Machine-learning estimates, not calculations

We ran ML-predicted r2SCAN+rVV10 on the orthorhombic Mo2C(101)/rhombohedral KErS2(0001) interface (remark: this method failed a lab check: work of separation) and found that its work of separation is 0.57 J/m².
We ran ML-predicted r2SCAN+rVV10 on the hexagonal TaSi2(10-10)/bcc Na(110) interface and found that its work of separation is 1.31 J/m².
We ran ML-predicted r2SCAN+rVV10 on the cubic HfRu(110)/tetragonal Rb2CaH4(001) interface (remark: this method failed a lab check: work of separation) and found that its work of separation is 0.82 J/m².
When I41/a CaZnF4(112) on C2/c Nb2O5(111) is calculated with ML-predicted r2SCAN+rVV10, the work of separation is 1.1 J/m².
We ran ML-predicted r2SCAN+rVV10 on the hexagonal Ni3N(0001)/trigonal CaMg2N2(0001) interface (remark: this method failed a lab check: work of separation) and found that its work of separation is 1.76 J/m².
We ran ML-predicted r2SCAN+rVV10 on the cubic ScAuSn(110)/cubic Cu3NbSe4(110) interface and found that its work of separation is 1.23 J/m².
We ran ML-predicted r2SCAN+rVV10 on the cubic GaP(111)B/hexagonal ZnS(0001)B interface and found that its work of separation is 0.49 J/m².
When the hexagonal Y5Ge3(0001)/tetragonal CuAl2(110) interface is calculated with ML-predicted r2SCAN+rVV10, the work of separation is 2.74 J/m².
When the B2 YAg(100)/tetragonal Zn3P2(001) interface is calculated with ML-predicted r2SCAN+rVV10 (remark: this method failed a lab check: work of separation), the work of separation is 2.57 J/m².
We ran ML-predicted r2SCAN+rVV10 on Fm-3m Rh2P(100) on Fm-3m LiF(100) (remark: this method failed a lab check: work of separation) and found that its work of separation is 1.1 J/m².
When the β-MoTe2(001)/cubic BAs(110) interface is calculated with ML-predicted r2SCAN+rVV10 (remark: this method failed a lab check: work of separation), the work of separation is 0.28 J/m².
We ran ML-predicted r2SCAN+rVV10 on the cubic Nb3Pt(110)/orthorhombic Na2S5(011) interface (remark: this method failed a lab check: work of separation) and found that its work of separation is 4.17 J/m².